Formula & Theory & γ_int [J/m2] \\
\hline
Nb4N5–AlN(000-1) interface & ML-DFT-r2SCAN & 1.29 \\
Ti3Pt5–ZnO(0001) interface & ML-DFT-r2SCAN & -0.60 \\
Pd3Sn–ZnS(110) interface & ML-DFT-r2SCAN & 1.19 \\
V3Rh–InGaP2(001) interface & ML-DFT-r2SCAN & 0.24 \\
ReSi on N-terminated diamond(001) & ML-DFT-r2SCAN & 3.40 \\
MgIn–AlSb(001) interface & ML-DFT-r2SCAN & 0.28 \\
NiAs2 on Si(110) & ML-DFT-r2SCAN & 0.73 \\
Ni3Sb–Si(110) interface, with H segregated at the interface & ML-DFT-r2SCAN & -0.19 \\
ZrAl3–CdTe(001) interface & ML-DFT-r2SCAN & 0.84 \\
Sc2Pt–GaN(000-1) interface & ML-DFT-r2SCAN & -0.51 \\
Ti2AlC on α-Ga2O3(0001) & ML-DFT-r2SCAN & -4.25 \\
VAu2–diamond(111) interface & ML-DFT-r2SCAN & 3.30 \\
LaOs2–β-Ga2O3(-201) interface & ML-DFT-r2SCAN & -3.23 \\
ErPt2 on InAs(001) & ML-DFT-r2SCAN & 0.48 \\
TaV2 on β-Ga2O3(010) & ML-DFT-r2SCAN & -0.37 \\
NbIr on c-BN(110) & ML-DFT-r2SCAN & 3.76 \\
PtAl2–diamond(110) interface & ML-DFT-r2SCAN & 4.11 \\
Zr3Au–GaAs(110) interface & ML-DFT-r2SCAN & -0.46 \\
CoSi2–CdTe(001) interface & ML-DFT-r2SCAN & 1.56 \\
Cr3Si–ZnSe(110) interface & ML-DFT-r2SCAN & 2.19 \\
PtBi2–InGaAs2(001) interface & ML-DFT-r2SCAN & 0.73 \\
SrGe on ZnTe(110) & ML-DFT-r2SCAN & -0.89 \\
RuB2–Si(111) interface, with Be segregated at the interface & ML-DFT-r2SCAN & 0.98 \\
Au2Pb–AlGaAs2(001) interface & ML-DFT-r2SCAN & 0.49 \\
Mo3Ga–GaN(000-1) interface & ML-DFT-r2SCAN & 1.91 \\
ZrCu5–6H-SiC(0001) interface & ML-DFT-r2SCAN & 1.39 \\
VPd3–GaSb(100) interface & ML-DFT-r2SCAN & -0.10 \\
ZrOs–Cd2SeTe(001) interface & ML-DFT-r2SCAN & 0.30 \\
CrSi on O-terminated diamond(001) & ML-DFT-r2SCAN & -1.89 \\
Ta2Si–F-terminated diamond(110) interface & ML-DFT-r2SCAN & -2.34 \\
HfN–AlAs(110) interface & ML-DFT-r2SCAN & 1.36 \\
OsO2–ZnO(000-1) interface & ML-DFT-r2SCAN & 0.99 \\